These calculated values have been blurred a little, so none is exact

formula & symmetry & system & functional & remark & result \\
\hline
θ-aluminum oxide & - & interstitial Br diffusion, q = -1 & approximate HSE06 hybrid DFT & In r2SCAN a form with the displaced host atom further from the guest, or the host further rearranged, lies up to 0.5 eV below the lowest compact form & E$_{mig}$ along [0 1 0] 1.61 eV \\
hexagonal lanthana & - & defect pair of an O vacancy and an Y substitutional on La & approximate HSE06 hybrid DFT & - & ε(+/2+) − E$_v$ 3.88 eV \\
bixbyite scandia & - & diffusion of O-site N via O vacancies, q = +1 & approximate r2SCAN meta-GGA & - & ΔE$_m$ for 3D migration 1.48 eV \\
C-type yttria & - & defect pair of H at an interstitial site and an O vacancy & approximate HSE06 hybrid DFT & - & binding energy E$_b$ (positive if bound) for (V$_{\mathrm{O}}$–H$_{\mathrm{i}}$)$^{2-}$ formed from V$_{\mathrm{O}}^{-}$ + H$_{\mathrm{i}}^{-}$ 0.24 eV \\
m-zirconium dioxide & - & defect pair of a Sr substitutional on Zr and a Mg substitutional on Zr & approximate HSE06 hybrid DFT & - & binding energy E$_b$ (positive if bound) for (Mg$_{\mathrm{Zr}}$–Sr$_{\mathrm{Zr}}$)$^{4-}$ formed from Mg$_{\mathrm{Zr}}^{2-}$ + Sr$_{\mathrm{Zr}}^{2-}$ -0.57 eV \\
orthorhombic hafnia & Pca2$_1$ & defect pair of H at an interstitial site and a Ti substitutional on Hf & approximate HSE06 hybrid DFT & - & E$_c$ − ε(+/2+) 5.5 eV \\
α-gallium nitride & - & defect pair of a Ga vacancy and a B substitutional on Ga & approximate HSE06 hybrid DFT & B_Ga–v_Ga can rearrange into a lower defect & ε(0/+) − E$_v$ 0.68 eV \\
4H-silicon carbide & - & defect pair of a P substitutional on C and an O substitutional on C & approximate HSE06 hybrid DFT & - & binding energy E$_b$ (positive if bound) for (O$_{\mathrm{C}}$–P$_{\mathrm{C}}$)$^{3+}$ formed from O$_{\mathrm{C}}^{2+}$ + P$_{\mathrm{C}}^{+}$ -0.45 eV \\
β-gallium(III) oxide & C2/m & defect pair of H at an interstitial site and an In substitutional on Ga & approximate HSE06 hybrid DFT & - & binding energy E$_b$ (positive if bound) for (In$_{\mathrm{Ga}}$–H$_{\mathrm{i}}$)$^{+}$ formed from In$_{\mathrm{Ga}}^{0}$ + H$_{\mathrm{i}}^{+}$ 0.62 eV \\
zircon-type hafnium silicate & - & defect pair of a Hf vacancy and a Ti substitutional on Hf & approximate HSE06 hybrid DFT & Ti_Hf–v_Hf(-5) may not be converged; v_Hf(-4) may not be converged & binding energy E$_b$ (positive if bound) for (Ti$_{\mathrm{Hf}}$–V$_{\mathrm{Hf}}$)$^{5-}$ formed from Ti$_{\mathrm{Hf}}^{-}$ + V$_{\mathrm{Hf}}^{4-}$ -1.03 eV \\
c-boron arsenide & - & defect pair of a B vacancy and a Be substitutional on B & approximate HSE06 hybrid DFT & - & ε(3−/2−) − E$_v$ 1.98 eV \\
cubic diamond (carbon) & - & B–vacancy pair & approximate HSE06 hybrid DFT & - & ε(2−/−) − E$_v$ 4.58 eV \\
wurtzite beryllium oxide & - & interstitial Ga diffusion, q = +3 & approximate r2SCAN meta-GGA & - & ΔE$_m$ for migration in the (0 0 1) plane 2.12 eV \\
bixbyite indium(III) oxide & Ia-3 & defect pair of a Zn substitutional on In and a N substitutional on O & approximate HSE06 hybrid DFT & - & binding energy E$_b$ (positive if bound) for E$_F$ = E$_v$ + E$_g$/2 2.84 eV \\
2H-molybdenum disulphide & - & Ti substitutional on Mo & approximate HSE06 hybrid DFT & - & ε(2−/−) − E$_v$ 0.72 eV \\
2H-tungsten disulfide & - & defect pair of a N substitutional on S and a N substitutional on S & approximate HSE06 hybrid DFT & N_S–N_S(-1) has its parts in two layers; N_S–N_S(-2) has its parts in two layers & E$_c$ − ε(2−/−) 0.74 eV \\
ZnTe & F-43m & W migration by the interstitial mechanism, zinc-blende, charge 0, unpaired electrons: 4 & approximate HSE06 hybrid DFT & The search reached its limit of time before it had tried every likely hop, so a lower path is likelier than usual & ΔE$_m$ for 3D migration 1.08 eV \\
α-germanium & - & defect pair of S at a substitutional site and P at a substitutional site & approximate HSE06 hybrid DFT & at or just beyond a band edge in HSE06 & ε(−/+) − E$_v$ 1.06 eV \\
AlAs & F-43m & Be migration by the vacancy mechanism, zinc-blende, on Al's site, paired with a vacancy of Al, charge -4 & approximate HSE06 hybrid DFT & The guest and the vacancy have formal charges of one sign, so they may repel, and be kept together only by the definition & ΔE$_m$ for 3D migration 1.8 eV \\
periclase (magnesium oxide) & - & defect pair of H at an interstitial site and a Ti substitutional on Mg & approximate HSE06 hybrid DFT & - & binding energy E$_b$ (positive if bound) for (Ti$_{\mathrm{Mg}}$–H$_{\mathrm{i}}$)$^{0}$ formed from Ti$_{\mathrm{Mg}}^{+}$ + H$_{\mathrm{i}}^{-}$ 1.71 eV \\
CaF2 & Fm-3m & Na on Ca's site next to interstitial F & approximate HSE06 hybrid DFT & - & binding energy E$_b$ (positive if bound) for (Na$_{\mathrm{Ca}}$–F$_{\mathrm{i}}$)$^{2-}$ formed from Na$_{\mathrm{Ca}}^{-}$ + F$_{\mathrm{i}}^{-}$ 0.02 eV \\
rhombohedral LAO & R-3c & defect pair of a Si substitutional on Al and a Mg substitutional on Al & approximate HSE06 hybrid DFT & - & ε(0/+) − E$_v$ -0.23 eV \\
anatase titanium dioxide & I4$_1$/amd & defect pair of a Ti vacancy and a F substitutional on O & approximate HSE06 hybrid DFT & the host may rearrange around F_O–v_Ti(+2); the host may rearrange around v_Ti(0) & binding energy E$_b$ (positive if bound) for (F$_{\mathrm{O}}$–V$_{\mathrm{Ti}}$)$^{2+}$ formed from F$_{\mathrm{O}}^{+}$ + V$_{\mathrm{Ti}}^{0}$ + h⁺ 0.52 eV \\
zinc-blende gallium antimonide & F-43m & defect pair of a Ga vacancy and a Be substitutional on Ga & approximate HSE06 hybrid DFT & Be_Ga–v_Ga(-1) may not be converged & ε(2−/−) − E$_v$ 0.04 eV \\
wurtzite zinc oxide & - & defect pair of a S substitutional on O and a Cu substitutional on Zn & approximate HSE06 hybrid DFT & Cu_Zn–S_O can rearrange into a lower defect & ε(0/+) − E$_v$ 0.27 eV \\
ordered crystalline IGZO & - & interstitial Ge diffusion, q = +4 & approximate HSE06 hybrid DFT & In r2SCAN a form with the displaced host atom further from the guest, or the host further rearranged, lies up to 0.9 eV below the lowest compact form & E$_{mig}$ along [0 1 0] 1.26 eV \\
α-quartz silica & - & diffusion of O-site F via O vacancies, q = +1 & approximate r2SCAN meta-GGA & r2SCAN's barrier changed by +0.31 eV from the smaller supercell to the larger, so it may not be converged in the cell's size; The r2SCAN search in 72 sites also met a path whose top is at only about 4.1 eV; At the highest saddle the closed shell isn't the lowest electronic state & ΔE$_m$ for 3D migration 4.71 eV \\
cubic gallium arsenide & - & defect pair of a Te substitutional on As and a Be substitutional on Ga & approximate HSE06 hybrid DFT & - & binding energy E$_b$ (positive if bound) for p-type limit, E$_F$ = E$_v$ 0.37 eV \\
zinc-blende ZnS & - & defect pair of H at an interstitial site and a Zn vacancy & approximate HSE06 hybrid DFT & - & binding energy E$_b$ (positive if bound) for neutral pair from neutral constituents 3.15 eV \\
wurtzite aluminum nitride & - & interstitial In diffusion, q = +1 & approximate r2SCAN meta-GGA & r2SCAN's barrier changed by +0.47 eV from the smaller supercell to the larger, so it may not be converged in the cell's size & ΔE$_m$ for migration in the (0 0 1) plane 0.19 eV \\